LiAlS2 has an ML-estimated fundamental gap of approximately 4.66 eV. Tl₀.₀₂Br₀.₉₈O has an ML-estimated fundamental gap of approximately 3.39 eV. Te₂SbBrO₆ has an ML-estimated fundamental gap of approximately 2.77 eV. Cr₂HfO₈ has an ML-estimated fundamental gap of approximately 2.46 eV. Li₂In₂SiTe₀.₆S₅.₄ has an ML-estimated fundamental gap of approximately 3.01 eV. Dy₂K₂O₁₀Sn₃ has an ML-estimated fundamental gap of approximately 4.05 eV. Fe₂BP₃O₄.₈Se₇.₂ has an ML-estimated fundamental gap of approximately 1.90 eV. ClLaO9V2 has an ML-estimated fundamental gap of approximately 1.01 eV. ScFeSe3 has an ML-estimated fundamental gap of approximately 0.93 eV. Ge(SO₃)₂ [P2₁/c] has an ML-estimated fundamental gap of approximately 5.93 eV. AgLa₀.₄Nd₀.₆SiS₄ has an ML-estimated fundamental gap of approximately 2.88 eV. Cu₂.₉Ca₀.₁LaHO₄ has an ML-estimated fundamental gap of approximately 1.61 eV.